Approximate values from a learned model for possibly hypothetical materials (not first-principles results):

[ML-DFT-r2SCAN] largely disordered CuFe on amorphous ZrO2 with 2 O/nm² between them (remark: a learned potential made the glass; this method failed a lab check): effective work function = 4.39 eV
[ML-DFT-r2SCAN] PbTc3 in contact with amorphous Al2O3 (remark: a learned potential made the glass; this method failed a lab check): effective work function = 4.31 eV
[ML-DFT-r2SCAN] NbIn in contact with amorphous ZrO2 (remark: a learned potential made the glass; this method failed a lab check): effective work function = 4.04 eV
[ML-DFT-r2SCAN] Sb3Sr on amorphous Al2O3 (remark: a learned potential made the glass; this method failed a lab check): effective work function = 3.65 eV
[ML-DFT-r2SCAN] crystalline TiZrC2 in contact with amorphous HfO2 (remark: a learned potential made the glass; this method failed a lab check): effective work function = 4.69 eV
[ML-DFT-r2SCAN] V3Ca in contact with amorphous SiO2 (remark: a learned potential made the glass; this method failed a lab check): effective work function = 2.99 eV
[ML-DFT-r2SCAN] Pb3Y in contact with amorphous Al2O3 (remark: a learned potential made the glass; this method failed a lab check): effective work function = 3.78 eV
[ML-DFT-r2SCAN] Hf3Ga on amorphous HfO2 (remark: a learned potential made the glass; this method failed a lab check): effective work function = 3.51 eV